Estimated by a model fitted to DFT

ML-estimated HSE06 run on 4H-SiC, diffusing Ti interstitials with charge +1 finished: kinetic barrier to long-range diffusion = 2.94 eV
estimated HSE06 run on Al2O3 in C2/m, Re_Al + V_Al complex [-3], θ-phase finished: rate-limiting migration barrier = 3.07 eV